Machine-learning estimates, not calculations

Task: estimate the surrogate HSE06 result for a complex of Cd in place of one Hf atom and Ti in place of one Hf atom in monoclinic HfO2 in P21/c.
Answer: neutral binding energy 0.33 eV